Surrogate-model predictions for known or invented materials.

ML-DFT (r2SCAN) predicts that the (100) surface of Ca₃Ti₉Si₃Mo₁₁N₂₂ (P2₁/c, no. 14) has an E_vac − E_F of 3.14 eV. ML-r2SCAN with HSE06 band edges predicts that C vacancy in C11H9N5O (P21) (in the growth that favours it most) (remark: further charges may be stable) has an energy of defect formation with the Fermi level at the gap centre of 0.54 eV. ML-DFT (r2SCAN) predicts that InAl₂N₃ (Cmc2₁, no. 36) has a shear modulus of 103 GPa. ML-DFT (r2SCAN) predicts that RbAu3S2 (C2/m) (remark: without LO-TO splitting) has a maximum zone-center phonon frequency (no LO-TO splitting) of 350 1/cm. ML-r2SCANh predicts that SbBr₃ (Cmce, no. 64) (remark: without LO-TO splitting) has a maximum zone-center phonon frequency (no LO-TO splitting) of 221 1/cm. ML-DFT (r2SCAN) predicts that largely disordered LuW on amorphous HfSiO₄ (remark: a learned potential made the glass) has a work per unit area to separate the interface without relaxation of 3.57 J/m². ML-DFT (r2SCAN) predicts that CuSc2Mg8 (C2/m) has a ħω_p of 3.59 eV. ML-r2SCAN with HSE06 band edges gives the point defect P_{Ge} in BaSi2-type BaGe₂ (in the growth that favours it most) (remark: further charges may be stable) an energy of defect formation with the Fermi level at the gap centre of 0.36 eV. ML-DFT (r2SCAN) predicts that WNbB (P-62m, no. 189) has an enthalpy of formation of -0.45 eV per atom. ML-DFT (r2SCAN) predicts that VSe (Cmcm, no. 63) has an effective mass (holes) of 3.04 m₀. ML-DFT (r2SCAN) gives Mg₂InAg₉Pd₇W (P4/mmm, no. 123) a ħω_p of 4.55 eV. ML-DFT (r2SCAN) predicts that melt-quenched amorphous (ZnO)₀.₆₉₄(Al₂O₃)₀.₀₈₇(WO₃)₀.₁₅(In₂O₃)₀.₀₆₉ (remark: a learned potential made the glass) has a static dielectric constant ε_0 of 13.6. ML-r2SCAN+rVV10 predicts that Cs₂AgPuBr₆ (P-3m1, no. 164) has an enthalpy of formation of -1.73 eV per atom. an ML model of a learned potential gives melt-quenched amorphous (La₂O₃)₀.₄₄₉(SiO₂)₀.₄₇₈(MgO)₀.₀₇₂ a density of 5.12 g/cc. ML-hybrid DFT (HSE06) gives Mg₂NiWO₆ (Cc, no. 9) an estimated band gap E_g of 3.93 eV. ML-DFT (r2SCAN) gives BaSc₉Al₉B₁₆ (C2/m, no. 12) a ħω_p of 2.91 eV.